Estimates, from a fitted model

Columns: ML-estimated band gap E_g [eV]; ML-estimated isotropic shear modulus [GPa]
Be$_{2}$SnGeP$_{4}$ 1.69 58
Ba0.25Sr0.75S 4.00 31.7
SnTe$_{3}$Tl$_{2}$ 0.34 11.0
GaSi$_{0.8}$As$_{0.2}$ (F-43m, #216) 1.05 43.8
Gd2As5Cl21 4.03 6.8
Gd$_{2}$ZnMnO$_{6}$ 2.28 70
K$_{2}$LiAlP$_{2}$ (Cmce, #64) 2.23 20.3
Sn$_{3}$AsO$_{4}$F$_{3}$ 3.40 16.7
Sm2Zr3SO10 4.41 70
AlGaAg2Se4 2.20 17.6
Ca$_{3}$Bi(VO$_{4}$)$_{3}$ 2.65 36.0
AgBaPS$_{4}$ 3.26 16.6
LiTlS2 2.16 14.7
TlSbP$_{2}$Se$_{6}$ 1.70 11.1
Pb$_{7}$Sb$_{10}$Br$_{8}$O$_{18}$ (P-1, #2) 2.84 17.9
AgBi$_{0.92}$La$_{0.08}$P$_{2}$Se$_{6}$ 1.42 13.5